compound	symmetry	system	functional	remark	result
La₄AlTe	Pnma	(102) face	ML-r²SCAN	-	work function Φ 2.84 eV
SrHf0.5Ti0.5O3/PbHfO3 on CaTiO3(001)	-	-	an ML model of a dielectric-dependent hybrid with spin–orbit coupling	this method failed a lab check	barrier height for holes going from SrHf₀.₅Ti₀.₅O₃ to PbHfO₃ -1.14 eV
AlF3	P6322	-	ML-r²SCAN	-	ΔEf -3.76 eV atom⁻¹
Hf₃Zr₄Bi₂O₁₇	P1̄	Ti replacing Hf	ML-DD-RSH-CAM	further charges may be stable	(+/0) thermodynamic transition level above the valence band edge 0.74 eV
amorphous Ge₃₄Si₁₀Te₂₂Se₃₄	-	-	an ML model of a learned potential	-	dens. 4.51 g/cm³
Ru(0001)/HfSiO₄(101) (zircon structure)	-	-	ML-r2SCAN+rVV10 with HSE06 band edges	-	electron injection barrier 3.78 eV
Hf	P63/mmc	dilute Co solute	ML-r²SCAN	-	E_sol relative to the pure solute element 1.07 eV
layered perovskite K₂MgF₄	-	-	ML-HSE	-	predicted electronic band gap 8.96 eV